In place of calculations or measurements, all entries below give a machine-learned model's estimate of what the named method would yield. Some random noise has been added.

This section concerns a single Si atom replacing Ge directly beside an interstitial Au atom in Ge, whose complex binding energy (sum of the two neutral formation energies minus that of the neutral pair) in ML-estimated HSE06 is 0.1 eV.
The ML-estimated HSE06 functional places the defect-pair binding energy for a complex of the Pd_i defect and a single Se atom replacing Si at nearest-neighbour separation in SiGe, ordered as zinc blende (the real alloy is random) (remark: all defects neutral) at 0.9 eV.
With exchange and correlation described by ML-estimated HSE06, the trap binding energy (last interstitial only, all species neutral, positive if trapped) for Si containing O at an interstitial site attached to the Zn3V complex is about 2.4 eV.
Applied to a defect pair in SiGe, ordered as zinc blende (the real alloy is random) with an extra Cu atom between lattice sites next to a single Zn interstitial (remark: all defects neutral), ML-estimated HSE06 gives the pairwise binding energy as 0.6 eV.
As for the nearest-neighbour pair of an interstitial N atom and substitutional W in Ge (remark: all defects neutral), the defect-pair binding energy with ML-estimated HSE06 comes out at about 2.8 eV.
Result for one Cr atom in an interstitial position immediately neighbouring a single La atom replacing Si in Si (Fd-3m), ML-estimated HSE06 level, pair binding strength (energy by which the neutral pair lies below its separate neutral constituents): about 2.1 eV.
